Surrogate-model predictions

* rhombohedral LaAlO₃, vacancy–S complex (V_La–S_O): ML-predicted HSE06 pair binding energy for (S_O–V_La)⁻¹ from S_O⁺² + V_La⁻³ (> 0 is attractive) 2.3 eV
* monoclinic ZrO₂, Y–In complex (Y_Zr–In_Zr): ML-predicted HSE06 pair binding energy for (In_Zr–Y_Zr)⁰ from In_Zr⁰ + Y_Zr⁰ (> 0 is attractive) 1.16 eV
* rutile tin dioxide, complex formed by germanium incorporated on the tin sublattice and rhenium incorporated on the tin sublattice: ML-estimated HSE06 pair binding energy for (Ge_Sn–Re_Sn)⁺³ from Ge_Sn⁰ + Re_Sn⁺³ (> 0 is attractive) 0.2 eV
* zinc-blende GaAs in F-43m, Ta–Se complex (Ta_Ga–Se_As): ML-predicted HSE06 pair binding energy for (Se_As–Ta_Ga)⁺² from Se_As⁺¹ + Ta_Ga⁺¹ (> 0 is attractive) -0.25 eV
* HfZrO4 in Pc, Ca on Zr's site next to Ta on Zr's site, an ordered alloy: ML-estimated HSE06 pair binding energy for (Ca_Zr–Ta_Zr)⁻³ from Ca_Zr⁻² + Ta_Zr⁻¹ (> 0 is attractive) -0.19 eV
* HfO₂ in Pca2₁, Cu–C complex (Cuᵢ–Cᵢ): surrogate HSE06 pair binding energy for (Cᵢ–Cuᵢ)⁺⁶ from Cᵢ⁺⁴ + Cuᵢ⁺² (> 0 is attractive) -1.11 eV
* α-Al₂O₃, Sn–La complex (Sn_Al–La_Al): ML-estimated HSE06 (remark: shallow levels aren't counted) (−1/−2) level's depth below the conduction band minimum 0.03 eV
* cubic Y₂O₃, Co–Zn complex (Coᵢ–Zn_Y): surrogate HSE06 (remark: shallow levels aren't counted) (−2/−3) level relative to the valence band maximum 5.4 eV
* rutile TiO₂ in P4₂/mnm, vacancy–Zn complex (V_O–Zn_Ti): ML-predicted HSE06 pair binding energy for neutral defects (> 0 is attractive) 5.53 eV
* hexagonal BN, In–As complex (In_B–As_N): estimated HSE06 pair binding energy for (As_N–In_B)⁻¹ from As_N⁰ + In_B⁻¹ (> 0 is attractive) 0.96 eV
* wurtzite ZnO in P63mc, C on Zn's site next to interstitial Be: estimated HSE06 (remark: shallow levels aren't counted) (+2/+1) level relative to the valence band maximum 2.25 eV
* diamond-cubic Ge, Zn–Al complex (Zn_Ge–Al_Ge): ML-HSE06 pair binding energy for (Al_Ge–Zn_Ge)⁻¹ from Al_Ge⁻¹ + Zn_Ge⁻² + 2 h⁺ (> 0 is attractive) -0.13 eV
* wurtzite GaN, Li–Cl complex (Liᵢ–Clᵢ): surrogate HSE06 pair binding energy for (Clᵢ–Liᵢ)⁰ from Clᵢ⁻¹ + Liᵢ⁺¹ (> 0 is attractive) 0.92 eV
* zinc-blende InP, interstitial Al (Alᵢ) diffusion, q=+1: ML-estimated HSE06 migration barrier 1.23 eV
* zinc-blende ZnS, O–Ag complex (Oᵢ–Ag_Zn): ML-predicted HSE06 pair binding energy for neutral defects (> 0 is attractive) 0.46 eV
* cubic Sc₂O₃ in Ia-3, Be–vacancy complex (Beᵢ–V_O): ML-predicted HSE06 pair binding energy for neutral defects (> 0 is attractive) 0.89 eV
* β-Si₃N₄, Be–Ag complex (Be_Si–Ag_Si): estimated HSE06 (remark: shallow levels aren't counted) (−2/−3) level relative to the valence band maximum 2.3 eV
* beta-Ga₂O₃ in C2/m, Mo–Cl complex (Mo_Ga–Cl_O): estimated HSE06 pair binding energy for neutral defects (> 0 is attractive) 0.02 eV
* zircon-type HfSiO₄, interstitial vanadium diffusion, q=+5: surrogate r²SCAN migration barrier 1.09 eV
* diamond cubic Si in Fd-3m, interstitial Ni next to interstitial Ni: ML-predicted HSE06 pair binding energy for (Niᵢ–Niᵢ)⁰ from Niᵢ⁰ + Niᵢ⁰ (> 0 is attractive) 0.12 eV
* wurtzite AlN in P63mc, In on Al's site next to interstitial Fe: estimated HSE06 (remark: shallow levels aren't counted) (+2/+1) level relative to the valence band maximum 1.22 eV
* zinc-blende SiC, Be–B complex (Be_Si–B_Si): ML-estimated HSE06 pair binding energy for E_F at midgap (> 0 is attractive) -0.15 eV
* MgO in Fm-3m, Nb migration by the vacancy mechanism, rock-salt, on Mg's site, paired with a vacancy of Mg, charge +1: ML-predicted r²SCAN migration barrier 3.67 eV
* fluorite CaF₂, O–C complex (Oᵢ–C_Ca): ML-estimated HSE06 (remark: shallow levels aren't counted) (+3/+2) level relative to the valence band maximum 0.7 eV